Estimates, from a fitted model

# ML-estimated band gap [eV]; ML-estimated volume per atom [Å³]; ML-estimated highest zone-center phonon frequency [cm-1]; ML-estimated Debye temperature [K]; ML-estimated energy of formation [eV/at.]
CsScS2O6, 5.5 16.5 1100 300 -2.2
In2Ni3Cl2O5, 2.7 14.1 710 310 -1.4
Mg3Sb0.9Bi1.1 (P-3m1), 0.16 27 240 200 -0.41
Li2CsBSe3, 3.1 27 900 160 -1.1
Pb0.99Mg0.01Te, 0.32 33 34 170 -0.37
RbYTe1.84Se0.16, 2.3 36 170 190 -1.6
Ta3Rb3V10O34, 2.3 15.8 1000 330 -2.6
Ho2CaPdO6, 2.0 12.3 660 420 -2.9
Cs1.4Rb0.6Te2PbO8, 2.8 16.6 760 290 -1.5
Nd3Si1.7Ge0.3S8Br, 2.9 23 570 280 -1.7
GdBaH2I2Cl5, 4.5 27 1000 150 -1.8
Cu1.6Ni0.4O (Pn-3m), 2.3 12.2 600 210 -0.69
Ca3Si0.36Sn0.64O, 0.69 22 350 410 -1.7
WRu2Dy3Cl3O10, 1.7 15.9 860 290 -2.5
GaNaLi2As2, 1.4 19.3 390 330 -0.66
GeAlBO4, 4.3 10.8 1200 560 -2.6
Hg3Na2Se4, 1.5 26 220 150 -0.57
AlSnBSe4, 2.0 23 710 220 -0.57
RbS0.99Se0.01, 2.4 36 430 170 -1.1
GaAs0.9N0.1, 1.1 21 430 350 -0.38
triclinic Ag2V2.9Sb0.1Se4 (P-1), 0.42 18.9 290 220 -0.62
SrO0.3S0.7, 4.0 24 300 320 -2.6
La0.8Y1.2Zr2O7, 5.0 13.6 790 550 -3.9
cubic Eu3Te8Ag2Ge2 (I-43d), 1.1 31 200 150 -0.8